Estimates for ideal, clean interfaces

δ-NbN(100)/half-Heusler YNiSb(100) interface by ML-estimated r²SCAN+rVV10 (remark: this method failed a lab check: work of separation) → work of separation 1.9 J/m²